Estimates, from a fitted model

For each compound: ML-estimated static dielectric constant; ML-estimated highest zone-center phonon frequency [cm-1]
VSrBiO5 = 16.0 912
SnSe0.96I0.04 (No. 62) = 36.7 174
MnS2H2O8 = 6.4 2230
Sr3CaNb2O9 (No. 164) = 37.5 835
NaNbSO6 = 14.2 1242
Ba3Sc2MoO9 = 40.5 766
BaMoSiO5 = 13.4 1005
ZrCoCl6 = 6.1 359
Pr2MnCoO6 = 18.1 627
K3V3P2O14 = 10.1 1176
Tl3AsO3 = 17.1 653
Ba2TbTa0.9Sb0.1Ce0.018O6.036 = 32.6 823
Sc7SbTe10Se2 = 30.1 253
Ba4NdTa3GeO15 = 24.1 875
ordered Cs0.5Rb0.5VO3 = 10.4 993
LaSeBr = 14.4 204
EuSiTaO6 = 19.6 1031
SrNdGaO4 = 19.5 659
Ta2Ni4O9 = 13.1 809
NaFeIO4 = 10.6 772
Ho2Pt2O7 = 13.4 686
Na2PdCl4O8 (No. 33) = 5.9 947
Al8SiGe6O26 = 6.5 1042
Ag2ClBrO3 = 7.7 799